These calculated values have been blurred a little, so none is exact.

Here the E_seg per defect for W Σ5(100) twist GB + N_i (site 2) is given by approximate r2SCAN as -3.52 eV.
Entry for the Ta–C complex (TaHf–CO) in o-HfO2 (Pca21, #29): approximate HSE06 pair binding energy (positive means attraction) for neutral pair from neutral constituents = 1.92 eV.
For a system consisting of migration of the H interstitial in hexagonal WS2 (P63/mmc, #194, bulk 2H, q=+1), the approximate r2SCAN upper-bound estimate of the three-dimensional migration energy barrier is about 0.5 eV.
We report the approximate r2SCAN barrier to long-range migration in three dimensions for diffusion of the F_O-V_O complex in rhombohedral AlLaO3 (R-3c, #167, rhombohedral, q=+1) (remark: At the highest saddle the closed shell isn't the lowest electronic state) as 3.2 eV.
Density functional theory with approximate r2SCAN puts the pair binding energy (positive means attraction) for V_C¹⁺ + H_i¹⁻ → (V_C–H_i)⁰ for the H–vacancy complex (H_i–V_C) in 4H-SiC (P63mc, #186) at about 2.99 eV.
For the work of separation W_sep without relaxation for Al2O3 covered by crystalline Ta3TiN4 (remark: a learned potential made the glass), the approximate r2SCAN value is about 0.40 J/m².
The approximate HSE06 result for the metastable transition level (3-/4-) below Ec of the Li–B complex (LiBe–BBe) in wurtzite BeO (P63mc, #186) (remark: some electrons of B_Be–Li_Be(-4) may be the host's own; B_Be–Li_Be(-4) may not be converged) is 0.8 eV.
The interface separation energy obtained with approximate r2SCAN+rVV10 for CuAu(101)/TaN-terminated TaN(0001) (ε-TaN structure) is 2.00 J/m².
In approximate r2SCAN, the formation energy of a vacancy associated with diffusion of the Nb_Au-V_Au complex in cubic Au (Fm-3m, #225, fcc) is 0.3 eV.
The approximate r2SCAN data give the migration barrier in the (1 0 0) plane for migration of the N interstitial in monoclinic ZrO2 (P21/c, #14, monoclinic, q=+3) as 2.05 eV.
For the pair binding energy (positive means attraction) for neutral pair from neutral constituents of the Sn–Hf complex (SnGa–HfGa) in beta-Ga2O3 (C2/m, #12), approximate HSE06 yields -0.65 eV.
